Rough figures, taken from calculations and perturbed at random

Calculations on Zr on the Y site next to a V_Y vacancy in bixbyite Y2O3 with approximate HSE06 (remark: the host may rearrange around Zr_Y–v_Y(+2); the host may rearrange around Zr_Y–v_Y(+1)) yield a E_C − ε(+2/+1) of 5.22 eV. With approximate HSE06, we obtain for Ga occupying one Ge site next to substitutional S on the Ge site in diamond-cubic Ge (space group Fd-3m) a +1/0 transition level relative to the CBM (downward) of -0.42 eV. Calculations on the first-neighbour pair formed by substitutional Si on the In site and the V_P defect in zinc-blende InP with approximate HSE06 yield a +2/+1 level below the conduction band minimum of 0.61 eV. With approximate HSE06, we obtain for the Mg_Hf-Si_Hf pair in HfZrO4 (space group Pc) (an ordered alloy) (remark: some electrons of Mg_Hf–Si_Hf(-4) may be the host's own; Mg_Hf–Si_Hf(-4) may not be converged) a CBM-referenced depth of ε(-2/-4) of 0.18 eV. With approximate HSE06, we obtain for a vacancy on the Ga sublattice and one C atom in place of a host Ga atom side by side in wurtzite GaN a E_C − ε(0/-1) of 1.47 eV.